# ML estimates for possibly hypothetical materials

Q: What does ML-r2SCAN+rVV10 with HSE06 band edges give for antisite Ag on the Ni sublattice (AgNi) in tetragonal Ag$_{2}$NiSnS$_{4}$ in No. 121 (at the allowed chemical potentials that minimize its formation energy) (remark: further charges may be stable)?
A: The charge-state 0 formation energy (E$_{F}$ at the VB maximum) is 0.60 eV.

Task: estimate the ML-r2SCAN with HSE06's shift result for glassy TiNbPO$_{x}$ (Ti:Nb:P = 60:27:13) (remark: a learned potential made the glass; this method failed a lab check).
Answer: index of refraction at 633 nm 2.210

Task: estimate the ML-r²SCAN result for Cd4OCl6 in P63mc.
Answer: largest squared thickness coupling factor 1.06 %

Q: What does ML-r2SCAN+rVV10 give for monoclinic BeMoO$_{4}$ in No. 15?
A: The energy difference between the first and second conduction bands is 0.05 eV.